# Properties predicted by machine learning for real and hypothetical materials

Crystal; Space group; Functional; Effective mass (holes) [m0]
tetragonal K2NpO4; No. 139; ML-r²SCAN; 21.4